Machine-learning estimates, not calculations

Formula  Space group  System  Method  Kinetic barrier to long-range diffusion [eV]
Y3Al5O12  Ia-3d  interstitial Fe diffusion, garnet, charge +1  estimated r2SCAN  0.5